Estimated by a model fitted to DFT

Compound, Method, Remark, Interfacial work of separation [J/m²]
Y(0001) on C-ended Ti3AlC(001) (antiperovskite structure), ML-estimated r2SCAN+rVV10, "this method has passed no lab check, and failed one on pairs that react", 2.61
Zr₃O(101̄1) (R3̄c)/RuAl(100) (Pm3̄m) junction, ML-estimated r2SCAN+rVV10, -, 5.48
Pm-3m TmIn3(111) on Fm-3m NiSi2(111), ML-estimated r2SCAN+rVV10, -, 1.97
SmSI(0001) (R3̄m)/InGaP₂(100) (P4̄m2) [zincblende (110)] junction, ML-estimated r2SCAN+rVV10, -, 0.22
BeO(112̄0) with a Pd(001) overlayer, ML-estimated r2SCAN+rVV10, this method failed a lab check: a work of adhesion's change between two substrates, 0.87
CaIn₂P₂(0001) (P6₃/mmc)/PrNbO₄(221̄) (C2/c) junction, ML-estimated r2SCAN+rVV10, -, 1.07
Ir₃Si(101) (I4/mcm)/Li₂AgSb(110) (F4̄3m) junction, ML-estimated r2SCAN+rVV10, this method failed a lab check: work of separation, 2.4
Ag₃PS₄(100) (Pmn2₁)/ThSiO₄(100) (I4₁/amd) junction, ML-estimated r2SCAN+rVV10, -, 0.75